Calculated results with some random noise added

A complex of silicon on the aluminum site and a hydrogen atom at an interstitial site in θ-Al2O3 was studied in approximate HSE06, where its binding energy (positive if they attract) (Si_Al(+1) + H_i(-1) → Si_Al–H_i(0)) equals 0.77 eV.